Estimates, from a fitted model

Columns: ML-estimated elastic constant C13 [GPa]; ML-estimated modulus of rigidity [GPa]; ML-estimated bulk modulus B [GPa]; ML-estimated enthalpy of formation [eV/atom]; ML-estimated Debye temperature [K]
RuSi2 | 104, 110, 200, -0.50, 600
InAsO4 | 76, 45, 90, -1.69, 395
Nd2Se2Te | 32.7, 26, 54, -2.03, 210
Yb3TmAl2 | 32.4, 24, 42, -0.32, 191
Ti0.97Ta0.03B1.97 | 101, 260, 250, -1.10, 1165
ErAsO4 | 94, 62, 140, -2.72, 440
Ni0.9Mg0.1F2 | 82, 47, 110, -2.41, 480
Re0.75Ti0.25 | 195, 130, 300, -0.24, 333
Dy3Si8Ni4Ru6 | 124, 78, 170, -0.77, 397
GaP0.25As0.75O4 (P3121) | 29.5, 25, 42, -1.97, 348
Zn2PbO4 | 115, 46, 160, -1.43, 340
zinc hydride | 16.4, 16, 23, 0.04, 326
Ge2NdPd2 (I4/mmm) | 100, 43, 110, -0.85, 286
RbGaSe2 | 15.5, 11, 24, -1.12, 174
Ge3P4 | 33.1, 37, 52, -0.09, 371
P2Se2O3 | 6.3, 10, 13, -1.23, 206